ML estimates for possibly hypothetical materials (not first-principles results)

monoclinic indium tantalate (InTaO$_4$) (C2/m, no. 12)
functional: ML-r2SCAN meta-GGA
mean linear thermal expansion at 300 K: 2 ppm/K

LuNbF7 (P42/mnm)
functional: ML-r2SCAN+rVV10
estimated band gap: 1.0 eV

a-Ge$_{17}$Si$_7$As$_{24}$Te$_{25}$Se$_{27}$ (at.%)
functional: ML-r2SCAN+D3
remark: a learned potential made the glass
estimated gap without tail states: 1.3 eV

monoclinic ordered Y$_2$PTe$_{0.5}$Se$_{0.5}$ (P2/m, no. 10)
functional: ML-r2SCAN+rVV10
plasma frequency: 3.9 eV

cubic Ti$_6$Cu$_7$BiPd$_2$ (Fm$\bar{3}$m, no. 225)
functional: ML-r2SCAN meta-GGA
shear modulus: 46 GPa

SmNa<sub>2</sub>KSi<sub>6</sub>O<sub>15</sub> (Imma, no. 74), Na<sub>K</sub>
functional: ML-r2SCAN with HSE06 band edges
remark: further charges may be stable; 4f levels left out
transition level above valence band (+1/0): 1.2 eV

In$_{0.25}$Ga$_{0.75}$As$_{0.5625}$Sb$_{0.4375}$/In$_{0.625}$Ga$_{0.375}$As$_{0.6875}$Sb$_{0.3125}$ heterojunction (substrate: InP(001))
functional: ML-HSE06 + spin-orbit coupling
remark: this method failed a lab check
hole barrier from the first layer into the second: 0.0 eV

BiSc11Se12O48 (P2/m)
functional: ML-r2SCAN+U
energy of formation: -2.1 eV per atom